# Approximate values from a learned model for known or invented materials

Formula, Functional, Remark, Separation work [J m⁻²]
La(001)/HfSiO4(100) (zircon structure), ML-r²SCAN+rVV10, this method failed a lab check, 1.3